Task: estimate the ML-r2SCAN+rVV10 with HSE06 band edges result for Fm-3m VN (100) deposited on Fm-3m SnF3 (110) (remark: this method failed a lab check).
Answer: electron Schottky barrier 0.8 eV

Task: estimate the ML-r2SCAN+rVV10 with HSE06 band edges result for I4_1/amd Mo2N (001) deposited on P4/nmm WO3 (001) (remark: this method failed a lab check).
Answer: electron Schottky barrier -0.8 eV